Calculated results with some random noise added

approximate HSE06 predicts that a carbon–fluorine defect pair (C_O–F_i) in monoclinic hafnium dioxide (remark: C_O–F_i can rearrange into a lower defect; F_i can rearrange into a lower defect) has a binding energy (positive if they attract) (C_O(+1) + F_i(-1) → C_O–F_i(0)) of 1.48 eV.

approximate HSE06 predicts that an arsenic–chlorine defect pair (As_Si–Cl_C) in 4H-silicon carbide (P6_3mc) has a binding energy (positive if they attract) (Fermi level at mid-gap) of 0.2 eV.

approximate HSE06 gives a gallium–niobium defect pair (Ga_Zr–Nb_Zr) in baddeleyite (zirconium oxide) a binding energy (positive if they attract) (Ga_Zr(0) + Nb_Zr(+1) → Ga_Zr–Nb_Zr(+1)) of 0.35 eV.

approximate HSE06 gives aluminum on the hafnium site in ordered Hf0.5Zr0.5O2 (Pc) (alloy in an ordered configuration) a transition level above valence band (0/-1) of 1.13 eV.

approximate HSE06 predicts that Hf on Al's site in α-Al2O3 (R-3c) has a transition level above valence band (+1/0) of 6.64 eV.

approximate HSE06 gives an indium–zinc defect pair (In_Ga–Zn_Ga) in beta-gallia (C2/m) a binding energy (positive if they attract) (In_Ga(0) + Zn_Ga(-1) → In_Ga–Zn_Ga(-1)) of -0.19 eV.

approximate HSE06 predicts that a fluorine–vacancy defect pair (F_O–V_O) in zircon-type hafnium orthosilicate has a binding energy (positive if they attract) (F_O(+1) + v_O(+2) → F_O–v_O(+3)) of 0.4 eV.

approximate HSE06 predicts that Mg on Al's site next to Sc on Al's site in wurtzite AlN (P63mc) has a transition level above valence band (0/-1) of 1.04 eV.

approximate HSE06 gives a carbon–potassium defect pair (C_Si–K_i) in quartz (silicon dioxide) (P3_221) a binding energy (positive if they attract) (C_Si(0) + K_i(0) → C_Si–K_i(0)) of 1.64 eV.

approximate HSE06 gives a silicon–vacancy defect pair (Si_As–V_As) in zinc-blende boron arsenide (remark: Si_As–v_As(0) can rearrange into a lower defect; Si_As–v_As(-1) can rearrange into a lower defect) a transition level above valence band (0/-1) of 1.08 eV.

approximate HSE06 predicts that a vacancy–hydrogen defect pair (V_W–H_i) in 2H-tungsten diselenide has a transition level below conduction band (+1/0) of 1.11 eV.

approximate HSE06 predicts that Au on Si's site next to B on Si's site in diamond cubic Si (Fd-3m) has a binding energy (positive if they attract) (Fermi level at the valence band's top) of 0.39 eV.